According to ML-r²SCAN, LiCa5Al2 in Pbam has a crystal density of 1.81 g/cm^3.
At the ML-r²SCAN level, Sr3NiAg2 intermetallic in P2_1/m shows a crystal density of 4.99 g/cm^3.
At the ML-PBEsol level, the gallium chromium nitride GaCr3N2 in P6_3/mmc shows a crystal density of 7.18 g/cm^3.
According to ML-r²SCAN, Ba21As2O5 in Fd-3m has a crystal density of 3.95 g/cm^3.